Estimated by a model fitted to DFT

| Formula | Theory | Remark | Work of separation [J/m²] |
|---|---|---|---|
| TiSi2(010) (Cmcm)/BaGeF6(01-12) (R-3m) interface | ML-predicted r2SCAN+rVV10 | this method failed a lab check: work of separation | 1.1 |
| P42/nmc HfO2(101) on R-3m Sb2Te3(0001) | ML-predicted r2SCAN+rVV10 | - | 0.39 |